# Surrogate-model predictions (not calculations)

Calculations on GaP/Al0.5625Ga0.4375As0.0625P0.9375 on GaAs(001) with ML-HSE06+SOC (remark: this method failed a lab check) yield an electron barrier from the first layer into the second of -0.13 eV.